Estimates for ideal, clean interfaces

## I-42d AgAlSe2(110) on P42/mnm SnO2(100)
ML-predicted r2SCAN+rVV10 results
W_sep: 0.7 J/m^2

## CuAu (101)/Zr-ended SrZrO₃ (101)
ML-predicted r2SCAN+rVV10 results
remark: this method failed a lab check: a work of adhesion's change between two substrates
W_sep: 0.9 J/m^2

## orthorhombic VB (010) covered by rutile RuO₂ (100)
ML-predicted r2SCAN+rVV10 results
W_sep: 5.3 J/m^2

## cubic AuZn (111) covered by cubic HfW₂ (100)
ML-predicted r2SCAN+rVV10 results
W_sep: 4 J/m^2

## cubic YN (100) covered by cubic PbTiO₃ (100)
ML-predicted r2SCAN+rVV10 results
W_sep: 1.4 J/m^2

## fcc Au (100) covered by monoclinic Pt₅Se₄ (001)
ML-predicted r2SCAN+rVV10 results
W_sep: 1.5 J/m^2

## tetragonal CdSnAs₂ (110) covered by cubic Sc₃InN (110)
ML-predicted r2SCAN+rVV10 results
remark: this method failed a lab check: work of separation
W_sep: 2.3 J/m^2

## orthorhombic Na₃AgO₂ (110) covered by cubic AgBr (100)
ML-predicted r2SCAN+rVV10 results
W_sep: 0.9 J/m^2

## rhombohedral Y₂C (0001) covered by tetragonal Ta₃B₂ (110)
ML-predicted r2SCAN+rVV10 results
W_sep: 3.3 J/m^2

## orthorhombic NaAlF₄ (010) covered by cubic ScPtSb (110)
ML-predicted r2SCAN+rVV10 results
W_sep: 0.4 J/m^2

## Fm-3m NdSb(100) on Pnma Pd3B(001)
ML-predicted r2SCAN+rVV10 results
W_sep: 2 J/m^2

## rhombohedral SrNiF₆ (11-20) covered by cubic SrTiO₃ (100)
ML-predicted r2SCAN+rVV10 results
W_sep: 1.3 J/m^2